Surrogate-model predictions

[estimated r²SCAN+rVV10] cubic Ca(110) deposited on cubic ScF3(100) (remark: this method failed a lab check: work of separation): work of separation = 0.95 J/m²